{"formula": "amorphous 37.9In2O3–59.3SnO2–2.8WO3 (mol%)", "xc": "ML-r2SCAN+rVV10", "remark": "a learned potential made the glass", "elastic modulus (E) [GPa]": 115}
{"formula": "amorphous Sb14Te80S6", "xc": "ML-r2SCAN+rVV10", "remark": "a learned potential made the glass", "elastic modulus (E) [GPa]": 19.9}
{"formula": "amorphous 58SnO2–42TeO2 (mol%)", "xc": "ML-r2SCAN+rVV10", "remark": "a learned potential made the glass", "elastic modulus (E) [GPa]": 79}
{"formula": "amorphous Ba0.66Ge0.34O0.684N0.437", "xc": "ML-r2SCAN+rVV10", "remark": "a learned potential made the glass", "elastic modulus (E) [GPa]": 44.6}
{"formula": "amorphous Ta23Sb57Se20", "xc": "ML-r2SCAN+rVV10", "remark": "a learned potential made the glass", "elastic modulus (E) [GPa]": 43.2}
{"formula": "amorphous Ge8Si6Se77Te9", "xc": "ML-r2SCAN+rVV10", "remark": "a learned potential made the glass", "elastic modulus (E) [GPa]": 13.1}
{"formula": "amorphous Sn64Zn19Si17 oxide", "xc": "ML-r2SCAN+rVV10", "remark": "a learned potential made the glass", "elastic modulus (E) [GPa]": 109}
{"formula": "amorphous Al75Nb15O10 at 2.358 g/cm³", "xc": "ML-r2SCAN+rVV10", "remark": "a learned potential made the glass", "elastic modulus (E) [GPa]": 125}
{"formula": "amorphous B59Y16W25", "xc": "ML-r²SCAN", "remark": "a learned potential made the glass; the modulus is about 15% above a fully relaxed glass's", "elastic modulus (E) [GPa]": 204}
{"formula": "amorphous P8Se65Te27", "xc": "ML-r2SCAN+rVV10", "remark": "a learned potential made the glass", "elastic modulus (E) [GPa]": 15.1}
{"formula": "amorphous Zr0.57Si0.43O1.063N0.624", "xc": "ML-r2SCAN+rVV10", "remark": "a learned potential made the glass", "elastic modulus (E) [GPa]": 136}
{"formula": "amorphous Al77Sr23 oxide", "xc": "ML-r2SCAN+rVV10", "remark": "a learned potential made the glass", "elastic modulus (E) [GPa]": 103}
{"formula": "amorphous Ta51Si28B21 oxynitride with 5% N", "xc": "ML-r2SCAN+rVV10", "remark": "a learned potential made the glass", "elastic modulus (E) [GPa]": 74}
{"formula": "amorphous Ta58H28C14 (2.251 g/cm3)", "xc": "ML-r2SCAN+rVV10", "remark": "a learned potential made the glass", "elastic modulus (E) [GPa]": 210}
{"formula": "amorphous Fe21Se79", "xc": "ML-r2SCAN+rVV10", "remark": "a learned potential made the glass", "elastic modulus (E) [GPa]": 18.0}
{"formula": "amorphous 70.1SiO2–23.4B2O3–6.5Li2O (mol%)", "xc": "ML-r2SCAN+rVV10", "remark": "a learned potential made the glass", "elastic modulus (E) [GPa]": 48.8}